Estimates for ideal, clean interfaces

Compound  Theory  Remark  Work of separation [J/m²]
cubic Fe (100)/monoclinic NdSe₂ (100)  ML-estimated r2SCAN+rVV10  this method failed a lab check: work of separation  1.9
cubic MgPd (100)/ferroelectric orthorhombic ZrO₂ (100)  ML-estimated r2SCAN+rVV10  this method failed a lab check: work of separation  1.5